crystal & space group & system & functional & remark & result \\
\hline
La3SbO3 & C2/m & F on O's site, in the growth that favours it most & ML-r2SCAN with HSE06 band edges & further charges may be stable & formation energy with Fermi level in mid gap 0.48 eV \\
monoclinic zinc tungstate & P2/c & F incorporated on the O sublattice, in the growth that favours it most & ML-r2SCAN with HSE06 band edges & further charges may be stable & formation energy with Fermi level in mid gap -0.73 eV \\
Ag3NbF8 & C222 & F vacancy, in the growth that favours it most & ML-r2SCAN+rVV10 with HSE06 band edges & further charges may be stable & formation energy with Fermi level in mid gap 1.54 eV \\
tetragonal Ag2 Be1 S4 Si1 & I-4 & S antisite on the Si site, in the growth that favours it most & ML-r2SCAN with HSE06 band edges & further charges may be stable & formation energy with Fermi level in mid gap 2.42 eV \\
Lu2SnS5 & Imm2 & Al on S's site, in the growth that favours it most & ML-r2SCAN+rVV10 with HSE06 band edges & further charges may be stable & formation energy with Fermi level in mid gap 3.61 eV \\
monoclinic ordered Hf0.5Zr0.5O2 & P2/c & P incorporated on the Zr sublattice, in the growth that favours it most & ML-r2SCAN with HSE06 band edges & further charges may be stable & formation energy with Fermi level in mid gap 1.77 eV \\
orthorhombic Cu1 In1 Se3 Zr1 & Cmcm & Co incorporated on the Zr sublattice, in the growth that favours it most & ML-r2SCAN with HSE06 band edges & further charges may be stable & formation energy with Fermi level in mid gap 1.15 eV \\
Ba2CeO4 & Pbam & Ce on Ba's site, in the growth that favours it most & ML-r2SCAN with HSE06 band edges & further charges may be stable & formation energy with Fermi level in mid gap -1.15 eV \\
ZnZrO3 & R3c & Co on Zn's site, in the growth that favours it most & ML-r2SCAN with HSE06 band edges & further charges may be stable & formation energy with Fermi level in mid gap 0.11 eV \\
orthorhombic ordered ZnSe0.75Te0.25 & Pmn2_1 & Te vacancy, in the growth that favours it most & ML-r2SCAN+rVV10 with HSE06 band edges & further charges may be stable & formation energy with Fermi level in mid gap 2.22 eV \\
GaAlO3 & P21/m & V on Ga's site, in the growth that favours it most & ML-r2SCAN with HSE06 band edges & further charges may be stable & formation energy with Fermi level in mid gap 0.23 eV \\
rhombohedral ordered Rb0.5K0.5ScS2 & R3 & S self-interstitial, in the growth that favours it most & ML-r2SCAN with HSE06 band edges & further charges may be stable & formation energy with Fermi level in mid gap 0.92 eV \\
monoclinic O8 Pb1 Rb4 Si1 Te1 Ti1 & C2/c & Ti vacancy, in the growth that favours it most & ML-r2SCAN with HSE06 band edges & further charges may be stable & formation energy with Fermi level in mid gap 2.43 eV \\
In3AsSe6 & P-1 & Tb on In's site, in the growth that favours it most & ML-r2SCAN+rVV10 with HSE06 band edges & further charges may be stable & formation energy with Fermi level in mid gap 0.40 eV \\
orthorhombic Ir2 Nb1 Sb2 Y1 & Pmn2_1 & Mg incorporated on the Y sublattice, in the growth that favours it most & ML-r2SCAN with HSE06 band edges & further charges may be stable & formation energy with Fermi level in mid gap 0.15 eV \\
dolomite-type MgSn(BO3)2 & - & Sc incorporated on the Sn sublattice, in the growth that favours it most & ML-r2SCAN with HSE06 band edges & further charges may be stable & formation energy with Fermi level in mid gap 0.32 eV \\
monoclinic Ca1 Ga6 O12 Sr2 & P2_1/c & Sr antisite on the Ga site, in the growth that favours it most & ML-r2SCAN with HSE06 band edges & further charges may be stable & formation energy with Fermi level in mid gap 2.42 eV \\
TeO2 & Fdd2 & Br on Te's site, in the growth that favours it most & ML-r2SCAN with HSE06 band edges & further charges may be stable & formation energy with Fermi level in mid gap 2.27 eV \\
SnGe3O8 & Immm & Tb on Sn's site, in the growth that favours it most & ML-r2SCAN with HSE06 band edges & further charges may be stable & formation energy with Fermi level in mid gap 3.08 eV \\
monoclinic Al1 O4 Se1 & C2/m & N incorporated on the O sublattice, in the growth that favours it most & ML-r2SCAN with HSE06 band edges & further charges may be stable & formation energy with Fermi level in mid gap 4.70 eV \\
monoclinic Ba2 Ge1 N1 Sc1 & P2_1/m & Ca incorporated on the Ba sublattice, in the growth that favours it most & ML-r2SCAN+rVV10 with HSE06 band edges & further charges may be stable & formation energy with Fermi level in mid gap 0.26 eV \\
trigonal Ca2 O2 S1 Se1 Zn2 & P3m1 & O vacancy, in the growth that favours it most & ML-r2SCAN with HSE06 band edges & further charges may be stable & formation energy with Fermi level in mid gap 1.67 eV \\
tetragonal Be1 Mg3 O4 & I-42m & N incorporated on the O sublattice & an ML model of the study of a defect (r2SCAN, against HSE06's band edges) & further charges may be stable & defect's formation energy in mid-gap, under the growth that favours it 2.37 eV \\
monoclinic Al1 Na3 Te3 & P2_1/c & Mg incorporated on the Na sublattice, in the growth that favours it most & ML-r2SCAN with HSE06 band edges & further charges may be stable & formation energy with Fermi level in mid gap 0.62 eV \\